Estimates from a network trained on simulations for real and hypothetical materials (not simulated directly)

[ML-r2SCAN] Ga7Zn12Sr2 (P-3): plasma frequency = 4.53 eV
[ML-r2SCAN] AuSn3GaLa6 (Imm2): plasma frequency = 1.53 eV
[ML-r2SCAN] In3Ir2Ca2 (C2/m): plasma frequency = 3.69 eV
[ML-r2SCAN] Ti2Fe3N6 (I4/mmm): plasma frequency = 2.81 eV
[ML-r2SCAN] Zn8SiGe3Rh32 (C2/m): plasma frequency = 3.22 eV
[ML-r2SCAN+rVV10] AgTe2Se3 (Immm): plasma frequency = 5.77 eV
[ML-r2SCAN] Ag2Mg2SrBaS4 (I-4m2): plasma frequency = 2.10 eV
[ML-r2SCAN] Ni2SbIr4Pd5 (Pmna): plasma frequency = 3.64 eV
[ML-r2SCAN] MgTa2InN4 (Imma): plasma frequency = 4.26 eV
[ML-r2SCAN] Mg6In2Al (P-62m): plasma frequency = 5.82 eV
[ML-r2SCAN] Al21Cr2C6 (P1): plasma frequency = 2.14 eV
[ML-r2SCAN, from the Fermi surface] PaSe (Fm-3m): mean plasma frequency = 4.59 eV